These calculated values have been blurred a little, so none is exact.

Question: For hafnium in tantalum at 800 K, what is the E_seg at the most stable site in approximate r²SCAN? Answer: -0.66 eV.
Going by approximate HSE06, the acceptor ionization energy (0/−) for nitrogen substituting for carbon neighboring carbon on the silicon site in 4H-SiC should be about 3.13 eV.
With exchange and correlation described by approximate r²SCAN+rVV10 with HSE06 band edges, the conduction band offset Ec(GaSe) − Ec(WTeS) for GaSe on WTeS is about 1.10 eV.
The approximate PBE0 functional places the (+/−) CTL above the VBM for arsenic substituting for silicon in alpha-quartz SiO2 (P3_221) at about 4.8 eV.
We report the approximate r²SCAN+rVV10 with HSE06 band edges conduction band offset Ec(SiC2N4) − Ec(BaS) for the SiC2N4(100) (Pn-3m)/BaS(100) (Fm-3m) heterojunction as 2.23 eV.
For the [0 0 1] migration barrier for silver hopping between interstitial positions in α-quartz GeO2 (P3_121, singly positive), the approximate HSE06 value is 0.16 eV.
System: B incorporated on Ge or Si sites at the boundary between the Ge layer and the underlying Si(110) (2D concentration of 1.59×10¹⁴ atoms per cm²); functional: approximate r²SCAN; energy for Si-site substitution in the third atomic layer of Si with respect to the main interfacial site: 0.25 eV.
With exchange and correlation described by approximate r²SCAN, the maximum E_saddle among steps that move the dopant for B migration by the vacancy mechanism in SiC (F-43m, 3C, on Si's site, paired with a vacancy of Si, charge 0, unpaired electrons: 1) is 5.23 eV.
We report the approximate r²SCAN (2+/0) CTL above the VBM for tin substituting for gallium neighboring carbon substituting for gallium in GaN as 1.74 eV.
We report the approximate r²SCAN+rVV10 with HSE06 band edges valence band offset Ev(GeSb2Te4) − Ev(CdP2) for the GeSb2Te4(0001) (R-3m)/CdP2(100) (Pna2_1) heterojunction as 1.06 eV.
For the E_rel of an interstitial in bulk Ge vs. the main interface site for O as an interstitial at the interface of GaAs on Ge(001) (1.55×10¹⁴ per cm²) (remark: a nearly equal site gives another shift), the approximate HSE06 value is 0.12 eV.
Density functional theory with approximate HSE06 puts the donor ionization energy (+/0) for Pt on Si's site next to interstitial H in diamond cubic Si (Fd-3m) at 0.5 eV.
For As for Si in plane 4 (site 3, with 4 Si as neighbours) at a contact of amorphous Ti0.50Si0.50 on Si, sample 7, the ΔE_seg (bulk reference) expected from approximate HSE06 with spin–orbit coupling is about -0.43 eV.
Going by approximate r²SCAN, the migration barrier for 3D percolation for magnesium hopping between interstitial positions in GaP (doubly positive) should be about 0.76 eV.
This section concerns vacancy-assisted diffusion of substitutional boron on gallium sites in GaP (triply negative) (remark: The lowest form's or the saddle's largest moves, in the smaller cell and then in HSE06, add up to over 0.8 Å, so HSE06's value is less sure), whose migration barrier for 3D percolation in approximate r²SCAN is about 3.0 eV.
Method: approximate r²SCAN+rVV10 with HSE06 band edges; property: valence band offset Ev(PdS2) − Ev(GeS); structure: 1L-GeS/1L-PdS2 (remark: this method failed a lab check: barrier for holes); value: -0.46 eV.
For CoAl(110)/CaF2(111) (remark: this method failed a lab check: a work of adhesion's change between two substrates), the approximate r²SCAN+rVV10 interfacial work of separation is about 0.74 J/m^2.
For a silicon vacancy defect neighboring carbon substituting for silicon in zincblende Si0.5Ge0.5 (ordered alloy) (remark: C_Si–v_Si(0) can rearrange into a lower defect; C_Si–v_Si can rearrange into a lower defect), the approximate HSE06 donor ionization energy (+/0) is 1.15 eV.
